Estimated by a model fitted to DFT

- Cmcm ZrSi(010) on P63/mmc V2AlC(0001): ML-predicted r2SCAN+rVV10 work per unit area to separate the interface into two free surfaces 4.49 J/m2
- Al(100) [Fm-3m] on top of PdGa(100) [P213]: ML-predicted r2SCAN+rVV10 work per unit area to separate the interface into two free surfaces 2.16 J/m2
- Sb2Se3(100) [Pnma] on top of AlGaAs2(112) [P-4m2] [zincblende (110)]: ML-predicted r2SCAN+rVV10 work per unit area to separate the interface into two free surfaces 0.4 J/m2
- Pnma Co2Si(001) on P-6m2 InSe(0001): ML-predicted r2SCAN+rVV10 (remark: this method failed a lab check: work of separation) work per unit area to separate the interface into two free surfaces 1.15 J/m2
- P63/mcm Zr5Ge3(0001) on Im-3m V(111): ML-predicted r2SCAN+rVV10 work per unit area to separate the interface into two free surfaces 3.81 J/m2
- CdSe(110) [F-43m] on top of CdZnTe2(112) [P-4m2] [zincblende (110)]: ML-predicted r2SCAN+rVV10 work per unit area to separate the interface into two free surfaces 0.89 J/m2
- Al(100) [Fm-3m] on top of BaSiN2(010) [Cmce]: ML-predicted r2SCAN+rVV10 (remark: this method failed a lab check: work of separation) work per unit area to separate the interface into two free surfaces 0.51 J/m2
- Hf3Al3C5(0001) [P63/mmc] on top of WC(11-20) [P-6m2]: ML-predicted r2SCAN+rVV10 work per unit area to separate the interface into two free surfaces 3.84 J/m2
- TaRu(110) [P4/mmm] on top of NbN(100) [Fm-3m]: ML-predicted r2SCAN+rVV10 work per unit area to separate the interface into two free surfaces 3.42 J/m2
- Ni(110) [Fm-3m] on top of Mo3Te4(01-12) [R-3]: ML-predicted r2SCAN+rVV10 work per unit area to separate the interface into two free surfaces 1.66 J/m2
- La2TiO5(001) [Pnma] on top of WO3(001) [P4/nmm]: ML-predicted r2SCAN+rVV10 work per unit area to separate the interface into two free surfaces 0.64 J/m2
- P63/mmc Cd(10-11) on P-3m1 NiTe2(0001): ML-predicted r2SCAN+rVV10 work per unit area to separate the interface into two free surfaces 0.89 J/m2
- CaCd2P2(0001) [P-3m1] on top of MgSiN2(010) [Pna21]: ML-predicted r2SCAN+rVV10 work per unit area to separate the interface into two free surfaces 0.95 J/m2
- TaB(111) [Cmcm] on top of BaTe2(101) [I4/mcm]: ML-predicted r2SCAN+rVV10 (remark: this method failed a lab check: work of separation) work per unit area to separate the interface into two free surfaces 1.84 J/m2
- TbMg(110) [Pm-3m] on top of Sr3Ti2O7(001) [I4/mmm]: ML-predicted r2SCAN+rVV10 (remark: this method failed a lab check: work of separation) work per unit area to separate the interface into two free surfaces 1.45 J/m2
- Ir(110) [Fm-3m] on top of La(0001) [P63/mmc]: ML-predicted r2SCAN+rVV10 work per unit area to separate the interface into two free surfaces 4.72 J/m2
- PdAs2(111) [Pa-3] on top of Co(111) [Fm-3m]: ML-predicted r2SCAN+rVV10 work per unit area to separate the interface into two free surfaces 2.86 J/m2
- CuZn(110)–TiC(110) interface: ML-predicted r2SCAN+rVV10 (remark: this method has passed no lab check, and failed one on pairs that react) reversible work per unit area to separate the interface into two free surfaces 3.31 J/m2
- P-3m1 Sc2C(0001) on F-43m CuBr(110): ML-predicted r2SCAN+rVV10 (remark: this method failed a lab check: work of separation) work per unit area to separate the interface into two free surfaces 2.17 J/m2
- YSi2(10-11) [P6/mmm] on top of Hf(0001) [P63/mmc]: ML-predicted r2SCAN+rVV10 work per unit area to separate the interface into two free surfaces 3.27 J/m2
- NiSi(001) [Pnma] on top of Fe2B(101) [I4/mcm]: ML-predicted r2SCAN+rVV10 work per unit area to separate the interface into two free surfaces 3.87 J/m2
- CoAl(110) on ReO3(110) (rhenium trioxide structure): ML-predicted r2SCAN+rVV10 (remark: this method has passed no lab check, and failed one on pairs that react) reversible work per unit area to separate the interface into two free surfaces 1.26 J/m2
- SrSnO3(010) [Pnma] on top of SrTiO3(110) [Pm-3m]: ML-predicted r2SCAN+rVV10 work per unit area to separate the interface into two free surfaces 1.51 J/m2
- NbPd3(101) [I4/mmm] on top of V3Sn(110) [Pm-3n]: ML-predicted r2SCAN+rVV10 work per unit area to separate the interface into two free surfaces 5.53 J/m2
- P-3m1 TiSe2(0001) on Fd-3m LaNi2(111): ML-predicted r2SCAN+rVV10 work per unit area to separate the interface into two free surfaces 1.74 J/m2
- Cmc21 Si2N2O(110) on R-3c NaNO3(10-14): ML-predicted r2SCAN+rVV10 work per unit area to separate the interface into two free surfaces 1.11 J/m2
- FeNi3(111) [Pm-3m] on top of PdTe(0001) [P63/mmc]: ML-predicted r2SCAN+rVV10 work per unit area to separate the interface into two free surfaces 2.72 J/m2
- Fm-3m NbN(100) on Imma Zn2SnO4(001) [spinel (100)]: ML-predicted r2SCAN+rVV10 (remark: this method failed a lab check: work of separation) work per unit area to separate the interface into two free surfaces 2.47 J/m2
- Pt(111) [Fm-3m] on top of RbHoS2(0001) [R-3m]: ML-predicted r2SCAN+rVV10 (remark: this method failed a lab check: work of separation) work per unit area to separate the interface into two free surfaces 0.45 J/m2
- P-62m Pd2Ge(10-10) on Cmcm Zr3AlN(021): ML-predicted r2SCAN+rVV10 work per unit area to separate the interface into two free surfaces 3.84 J/m2
- AuSn4(010) [Ccce] on top of Mn2Au(001) [I4/mmm]: ML-predicted r2SCAN+rVV10 work per unit area to separate the interface into two free surfaces 2.53 J/m2
- TiN(100) [Fm-3m] on top of SiO2(001) [I-42d]: ML-predicted r2SCAN+rVV10 (remark: this method failed a lab check: work of separation) work per unit area to separate the interface into two free surfaces 1.55 J/m2